Estimates, from a fitted model

# ML-estimated mean atomic volume [Å³]; ML-estimated heat conductivity [W m⁻¹ K⁻¹]; ML-estimated characteristic Debye temperature [K]
Na₇PC₆BrCl: 18.82 1.8 301
Na2MoF5O: 14.48 1.6 300
Ba₂SnMo₃Se₃F₂₀: 17.35 1.0 201
Sc₂InPd₂: 18.75 22 265
Ag₃BS₃: 18.95 0.48 148
CaCuOF: 13.64 3.0 384
GdGeNi: 18.14 10 285
Cs2FeH12Te2O14: 11.78 1.3 278
monoclinic NaLi₈GaN₄ (P2₁/c, monoclinic): 10.56 3.2 633
Lu₀.₁La₀.₉C₂: 16.66 18 291
AgIF₆: 16.01 0.46 156
GaV₄Te₈: 24.9 1.4 207
Tb2AlGe2: 21.1 13 313
H₇IO₆: 9.93 0.9 278
BaClN: 24.7 1.8 206
Rb₃MnWCl₁₁: 28.0 0.63 158
orthorhombic Rb₂LiYB₂O₆ (Pbcm, orthorhombic): 14.00 1.7 370
Sr₃TiNb₂O₉: 12.57 14 520
AlSi₃: 18.15 32 522
Li₅CoSO₂: 11.84 3.3 525
NaTbO₂: 14.04 4.6 430
C₄SPt₄: 14.23 11 224
Zn0.74Mn0.26O: 12.35 10 396
LaGa4Co: 18.17 16 330